# Output of a DFT surrogate (not first-principles results)

1. ScAl<sub>3</sub>O<sub>6</sub> (No. 15), scandium-site chromium: an ML model of the study of a defect (r2SCAN, against HSE06's band edges) (remark: further charges may be stable) defect formation energy for a midgap Fermi level, minimized over the allowed atomic chemical potentials 0.36 eV
2. Sn<sub>2</sub>P<sub>2</sub>Se<sub>6</sub> (No. 14), selenium-site sulfur, growth conditions giving the lowest defect formation energy: ML-r2SCAN+rVV10 with HSE06 band edges (remark: further charges may be stable) defect formation enthalpy with the Fermi energy at midgap -0.02 eV
3. PrOCl (No. 129), hydrogen interstitial: an ML model of the study of a defect (r2SCAN+rVV10, against HSE06's band edges) (remark: further charges may be stable) defect formation energy for a midgap Fermi level, minimized over the allowed atomic chemical potentials 1.44 eV
4. cubic NbIrBa2O6 (Fm-3m), Er incorporated on the Ba sublattice: an ML model of the study of a defect (r2SCAN, against HSE06's band edges) (remark: further charges may be stable) defect formation energy for a midgap Fermi level, minimized over the allowed atomic chemical potentials 2.34 eV
5. Dy<sub>2</sub>O<sub>3</sub> (No. 12), dysprosium-site zirconium, growth conditions giving the lowest defect formation energy: ML-r2SCAN with HSE06 band edges (remark: further charges may be stable) defect formation enthalpy with the Fermi energy at midgap -1.20 eV
6. Cd<sub>2</sub>SiGeP<sub>4</sub> (No. 82), boron interstitial, growth conditions giving the lowest defect formation energy: ML-r2SCAN with HSE06 band edges (remark: further charges may be stable) defect formation enthalpy with the Fermi energy at midgap 3.72 eV
7. RbAgRe<sub>2</sub>O<sub>8</sub> (No. 12), oxygen-site vacancy, growth conditions giving the lowest defect formation energy: ML-r2SCAN with HSE06 band edges (remark: further charges may be stable) defect formation enthalpy with the Fermi energy at midgap 2.85 eV
8. Bi<sub>2</sub>Se<sub>3</sub> (No. 12), bismuth-on-selenium antisite defect, growth conditions giving the lowest defect formation energy: ML-r2SCAN+rVV10 with HSE06 band edges (remark: further charges may be stable) defect formation enthalpy with the Fermi energy at midgap 0.62 eV
9. Li4InRh3O8 (R-3m), Sc on In's site: an ML model of the study of a defect (r2SCAN, against HSE06's band edges, with one trapped carrier's self-interaction removed) (remark: further charges may be stable) defect formation energy for a midgap Fermi level, minimized over the allowed atomic chemical potentials -0.04 eV
10. C<sub>14</sub>H<sub>9</sub>ClN<sub>2</sub>O<sub>2</sub> (No. 4), native carbon interstitial, growth conditions giving the lowest defect formation energy: ML-r2SCAN with HSE06 band edges (remark: further charges may be stable) defect formation enthalpy with the Fermi energy at midgap 2.88 eV
11. Cu2Al2SeS3 (C2), Ta on S's site, in the growth that favours it most: ML-r2SCAN with HSE06 band edges (remark: further charges may be stable) defect formation enthalpy with the Fermi energy at midgap 4.24 eV
12. CsSmSiS<sub>4</sub> (No. 19), silicon-site niobium, growth conditions giving the lowest defect formation energy: ML-r2SCAN+rVV10 with HSE06 band edges (remark: further charges may be stable) defect formation enthalpy with the Fermi energy at midgap 1.08 eV